# Machine-learning estimates for real and hypothetical materials (not first-principles results)

We ran ML-r2SCAN on Zr2TaGd (P4/mmm) and found that its C12 is 63 GPa.

We ran ML-r2SCAN on SrH2AsS4 (C2221) and found that its C12 is 16 GPa.

When Pd3NbAu2 (P6/mmm) is calculated with ML-r2SCAN, the C12 is 150 GPa.

When Sc2GeSe (Cmcm) is calculated with ML-r2SCAN, the C12 is 39 GPa.

We ran ML-r²SCAN+U on Ca2FeAl2HSi4HfO16 (P-1) and found that its C12 is 88 GPa.

We ran ML-r2SCAN on AgInCuLa4 (P4mm) and found that its C12 is 32 GPa.

When Mg2TiGa4Cu4Pd8 (P4/mmm) is calculated with ML-r2SCAN, the C12 is 106 GPa.

We ran ML-r²SCAN+rVV10 on Sc3MnSe4S4 (R-3m) and found that its C12 is 36 GPa.

When NaSn3(HPO4)2(PO4) (C2/c) is calculated with ML-r²SCAN+U, the C12 is 17 GPa.

When TlW4SeO8 (Pmm2) is calculated with ML-r2SCAN, the C12 is 62 GPa.

When Ca2PdAu3As4 (P-4m2) is calculated with ML-r2SCAN, the C12 is 76 GPa.

We ran ML-r2SCAN on Sr3BaZr4O12 (Pm) and found that its C12 is 99 GPa.

We ran ML-r2SCAN on Li2AgZn (F-43m) and found that its C12 is 49 GPa.

When CaLaPd2Zn2 (P-3m1) is calculated with ML-r2SCAN, the C12 is 77 GPa.

When GeMo2N4 (I-4m2) is calculated with ML-r2SCAN, the C12 is 150 GPa.

When Sc3MgBi5 (P63/mcm) is calculated with ML-r²SCAN+rVV10, the C12 is 55 GPa.